crystal  space group  method  estimated minimum direct band gap [eV]
Sn3Al2Hf9K10O32  Immm  ML-DFT (r2SCAN)  4.17
ZnTi(SO4)3  R3c  ML-hybrid DFT (HSE06)  4.11
LiSbCaTeO6  R3  ML-DFT (r2SCAN)  3.02
PtRbCsSe2  Imm2  ML-hybrid DFT (HSE06)  2.70
PuBrF2  Cmcm  ML-hybrid DFT (HSE06)  3.28
InAlCa2S5  Cmc21  ML-r2SCAN+rVV10  2.61
Mn16H24I6O22  C2/c  ML-r2SCAN+rVV10  2.33
Ca2HgAs2  Cmc21  ML-hybrid DFT (HSE06)  0.90